Machine-learning estimates for possibly hypothetical materials.

crystal  space group  method  Debye temperature θD [K]
Al4Pd2Ca3  C2/m, #12  ML-r2SCAN  327
Ni5Si4  P6322  ML-r2SCAN  525
GaIn3Pt4  Pmm2, #25  ML-r2SCAN  226
Ag4Y3AsS8  R-3m, #166  ML-r2SCAN  221
Pt3VIr2  P-3m1  ML-r2SCAN  347
BiCu2V  I4/mmm, #139  ML-r2SCAN  253
BTa6C3S6  C2/m, #12  ML-r2SCAN  386
Al2CaSiO3N2  P2_12_12_1, #19  ML-r2SCAN  736
SmZnAsO  R-3m  ML-r2SCAN  345
V4ZrRh  C2/m  ML-r2SCAN  412
SrCu4In2  I4/mcm  ML-r2SCAN  255
IrMoSb  P2, #3  ML-r2SCAN  320
FeAl3Sc6Na3N11  Cm, #8  ML-r2SCAN  726
W3TiSi4  Pmm2, #25  ML-r2SCAN  486
W4H16In2N2S7Sb2  C2/c, #15  ML-r2SCAN+rVV10  226
Mg2Pt2LaCa  P-3m1, #164  ML-r2SCAN  195